ML estimates (not calculations):

Pt3Sn(111) deposited on Sr2TiO4(001) (K2NiF4 structure); ML-r2SCAN+rVV10 (remark: this method failed a lab check); equilibrium contact angle: 110 °
NbCrPd in Amm2; ML-r2SCAN; magnetic moment per atom: 0.001 μ_B/atom
Sn2La4AsSe in #25; ML-r2SCAN+rVV10; ε″(633 nm): 10.4
CuPo in #139; ML-r2SCAN; Young's modulus E: 33.2 GPa